Estimates for ideal, clean interfaces

rhombohedral Ni₃C(101̄4)/cubic GaN(100) / estimated r²SCAN+rVV10 (remark: this method failed a lab check: work of separation) / work of separation (WoS): 4.12 J m⁻²
rhombohedral Pt₂Te₃(0001)/cubic GaAs(111)B / estimated r²SCAN+rVV10 (remark: this method failed a lab check: work of separation) / work of separation (WoS): 0.44 J m⁻²
rhombohedral LaCuO₃(112̄0)/orthorhombic BaSiN₂(010) / estimated r²SCAN+rVV10 (remark: this method failed a lab check: work of separation) / work of separation (WoS): 1.26 J m⁻²
C2/c Pd5B2(100) on Aem2 Ta3S2(010) / estimated r²SCAN+rVV10 / work of separation (WoS): 1.22 J m⁻²
P63/mmc Zr3Al3C5(0001) on P4/mmm TaRu(110) / estimated r²SCAN+rVV10 / work of separation (WoS): 3.47 J m⁻²
bcc Na(100)/cubic SrTiO₃(110) / estimated r²SCAN+rVV10 (remark: this method failed a lab check: work of separation) / work of separation (WoS): 0.77 J m⁻²
Fm-3m Al(100) on P43212 Cu2S(101) / estimated r²SCAN+rVV10 (remark: this method failed a lab check: work of separation) / work of separation (WoS): 1.66 J m⁻²
hexagonal WB₂(0001)/cubic Nb₃Pt(110) / estimated r²SCAN+rVV10 / work of separation (WoS): 5.18 J m⁻²
V(110) in contact with Mo₂C(110) (ζ-Fe2N type) / estimated r²SCAN+rVV10 (remark: this method has passed no lab check, and failed one on pairs that react) / interfacial cleavage energy: 5.04 J m⁻²
trigonal La₂O₃(0001)/rhombohedral BaTiO₃(112̄0) / estimated r²SCAN+rVV10 / work of separation (WoS): 1.45 J m⁻²
TaN(101̄0) (P6̄2m)/tetragonal V₃B₂(100) / estimated r²SCAN+rVV10 / work of separation (WoS): 4.6 J m⁻²
P63/mmc Tc(0001) on Pnma P2O5(100) / estimated r²SCAN+rVV10 (remark: this method failed a lab check: work of separation) / work of separation (WoS): 0.45 J m⁻²